# ML estimates for real and hypothetical materials

C10H4N2S4 (P2_1/c, no. 14) by ML-r2SCAN+rVV10 shifted to the HSE06 gap -> direct absorption coefficient at 589 nm 0 per μm
C8H8F6N2O4S2 (Cc, no. 9) by ML-r2SCAN+rVV10 shifted to the HSE06 gap -> direct absorption coefficient at 589 nm 0 per μm
Tl12CdFeBr16 (Fddd, no. 70) by ML-r2SCAN+rVV10 shifted to the HSE06 gap -> direct absorption coefficient at 589 nm 0 per μm
LiGa(NH2)4 (P2_1/c, no. 14) by ML-r2SCAN+rVV10 shifted to the HSE06 gap -> direct absorption coefficient at 589 nm 0 per μm
MgZn2S3 (I-4m2, no. 119) by ML-r2SCAN+rVV10 shifted to the HSE06 gap -> direct absorption coefficient at 589 nm 0 per μm
RbNaMg2Sb2 (Pbcm, no. 57) by ML-r2SCAN+rVV10 shifted to the HSE06 gap -> direct absorption coefficient at 589 nm 3 per μm
KTlH2SeO (P-1, no. 2) by ML-r2SCAN shifted to the HSE06 gap -> direct absorption coefficient at 589 nm 0 per μm
K3Yb2Tl2PtI7 (P-1, no. 2) by ML-r2SCAN+rVV10 shifted to the HSE06 gap -> direct absorption coefficient at 589 nm 1 per μm
Li2Co(SeO4)2 (P-1, no. 2) by ML-r2SCAN+U shifted to the HSE06 gap -> direct absorption coefficient at 589 nm 0 per μm
CsNa2FeO3 (Pmmn, no. 59) by ML-r2SCAN shifted to the HSE06 gap -> direct absorption coefficient at 589 nm 0 per μm
Sr8Sb5Br (P42_12, no. 90) by ML-r2SCAN+rVV10 shifted to the HSE06 gap -> direct absorption coefficient at 589 nm 9 per μm
Tl2In2SiSe6 (I4/mcm, no. 140) by ML-r2SCAN+rVV10 shifted to the HSE06 gap -> direct absorption coefficient at 589 nm 0 per μm
E-type gadolinium disilicate (Pnma, no. 62) by ML-r2SCAN shifted to the HSE06 gap -> direct absorption coefficient at 589 nm 0 per μm
Ca3Al2Sb4 (C2/c, no. 15) by ML-r2SCAN+rVV10 shifted to the HSE06 gap -> direct absorption coefficient at 589 nm 6 per μm
Si3Ge4Bi18Te30Se10 (P-1, no. 2) by ML-r2SCAN+rVV10 shifted to the HSE06 gap -> direct absorption coefficient at 589 nm 37 per μm
Ca3ScAs3 (Pnma, no. 62) by ML-r2SCAN+rVV10 shifted to the HSE06 gap -> direct absorption coefficient at 589 nm 2 per μm
CuGeIrS4 (Imma, no. 74) by ML-r2SCAN shifted to the HSE06 gap -> direct absorption coefficient at 589 nm 6 per μm
BaSc2Si3O10 (P2_1/m, no. 11) by ML-r2SCAN shifted to the HSE06 gap -> direct absorption coefficient at 589 nm 0 per μm
Fe2As5O15 (Pc, no. 7) by ML-r2SCAN+U shifted to the HSE06 gap -> direct absorption coefficient at 589 nm 0 per μm
C30H36Br2N2O4 (P-1, no. 2) by ML-r2SCAN+rVV10 shifted to the HSE06 gap -> direct absorption coefficient at 589 nm 0 per μm
Y4MgCdS8 (P213) by ML-r2SCAN shifted to the HSE06 gap -> direct absorption coefficient at 589 nm 0 per μm
Mg4N2S (Cmcm, no. 63) by ML-r2SCAN shifted to the HSE06 gap -> direct absorption coefficient at 589 nm 0 per μm
NpHTeS (R3m) by ML-r2SCAN shifted to the HSE06 gap + spin-orbit coupling -> direct absorption coefficient at 589 nm 23 per μm
KTcH2Cl8 (P-1) by ML-r2SCAN+rVV10 shifted to the HSE06 gap -> direct absorption coefficient at 589 nm 6 per μm
SrB4S6F2 (P2_1/c, no. 14) by ML-r2SCAN shifted to the HSE06 gap -> direct absorption coefficient at 589 nm 0 per μm
Rb4TaGa3Cu2Se13 (P2_1/c, no. 14) by ML-r2SCAN+rVV10 shifted to the HSE06 gap -> direct absorption coefficient at 589 nm 0 per μm
Ca2InBr5 (P2_1/c, no. 14) by ML-r2SCAN shifted to the HSE06 gap + spin-orbit coupling -> direct absorption coefficient at 589 nm 0 per μm
K3Bi(AsO4)2 (P-3m1, no. 164) by ML-r2SCAN shifted to the HSE06 gap + spin-orbit coupling -> direct absorption coefficient at 589 nm 0 per μm
Sr2FeO(GeO4)2 (Cc, no. 9) by ML-r2SCAN+U shifted to the HSE06 gap -> direct absorption coefficient at 589 nm 0 per μm
K3IBr2 (P-3m1, no. 164) by ML-r2SCAN+rVV10 shifted to the HSE06 gap -> direct absorption coefficient at 589 nm 0 per μm
Li3Mo(AsO4)2 (P-3m1, no. 164) by ML-r2SCAN+U shifted to the HSE06 gap -> direct absorption coefficient at 589 nm 0 per μm
Ba3LaNd2Al3O12 (P2_1/m, no. 11) by ML-r2SCAN shifted to the HSE06 gap -> direct absorption coefficient at 589 nm 0 per μm